Machine-learning estimates, not calculations

VTc(111) with a TiRe(110) overlayer / ML-r2SCAN+rVV10 / W_sep: 5 J/m^2
RbN3(100) with a Cu2HgSiS4(010) overlayer / ML-r2SCAN+rVV10 / W_sep: 0.4 J/m^2
K3P(10-10) with a CaNb2O4(010) overlayer / ML-r2SCAN+rVV10 / W_sep: 0.8 J/m^2
SrTiN2(001) with a SrTl(110) overlayer / ML-r2SCAN+rVV10 (remark: this method failed a lab check: work of separation) / W_sep: 0.7 J/m^2
Mo5Ge3(110) with a CoAl(110) overlayer / ML-r2SCAN+rVV10 / W_sep: 3.7 J/m^2
I4/mmm WSi2(110) on I4/mmm TiGa3(101) / ML-r2SCAN+rVV10 / W_sep: 3.2 J/m^2
CuInO2(11-20) with a Cu15Si4(110) overlayer / ML-r2SCAN+rVV10 (remark: this method failed a lab check: work of separation) / W_sep: 1.9 J/m^2
BaF2(110) with a La2Zr2O7(110) overlayer / ML-r2SCAN+rVV10 / W_sep: 0.6 J/m^2
V2AlC(0001) with an YbIn(111) overlayer / ML-r2SCAN+rVV10 / W_sep: 3 J/m^2
ThTe(100) with a Ti3AlN(100) overlayer / ML-r2SCAN+rVV10 / W_sep: 2.7 J/m^2
Li(110) on Si3N4(0001) (β-silicon nitride type) / ML-r2SCAN+rVV10 (remark: this method failed its lab check) / W_sep: 2.3 J/m^2
cubic La(111) with a CuAl2(211) overlayer / ML-r2SCAN+rVV10 / W_sep: 2.6 J/m^2
SrTe(100) with an InBi(001) overlayer / ML-r2SCAN+rVV10 (remark: this method failed a lab check: work of separation) / W_sep: 0.4 J/m^2
NdSe(100) with a TaO2(110) overlayer / ML-r2SCAN+rVV10 / W_sep: 1.6 J/m^2
Ca2GeO4(010) with a B13C2(01-12) overlayer / ML-r2SCAN+rVV10 (remark: this method failed a lab check: work of separation) / W_sep: 1.9 J/m^2
Im-3m W(100) on P63/mmc BaAgP(10-10) / ML-r2SCAN+rVV10 (remark: this method failed a lab check: work of separation) / W_sep: 1.8 J/m^2
TaSb2(001) with a CaAg(001) overlayer / ML-r2SCAN+rVV10 / W_sep: 1.8 J/m^2
Hf3Ge2(111) with a Pt(100) overlayer / ML-r2SCAN+rVV10 / W_sep: 5.7 J/m^2
Pd2Ge(10-10) with a CuAl2(101) overlayer / ML-r2SCAN+rVV10 / W_sep: 3 J/m^2
Fm-3m NaI(100) on P63mc BeO(11-20) / ML-r2SCAN+rVV10 / W_sep: 0.3 J/m^2
Fm-3m Yb(111) on P63/mcm Ti5Si3(0001) / ML-r2SCAN+rVV10 / W_sep: 2.2 J/m^2
Co(0001) on MnP-structured NiGe(111) / ML-r2SCAN+rVV10 (remark: this method has passed no lab check, and failed one on pairs that react) / W_sep: 3.4 J/m^2
RbHoSe2(10-14) with a Fe(110) overlayer / ML-r2SCAN+rVV10 (remark: this method failed a lab check: work of separation) / W_sep: 1.3 J/m^2
BaNbO3(100) with an Ir3Si4(100) overlayer / ML-r2SCAN+rVV10 / W_sep: 2 J/m^2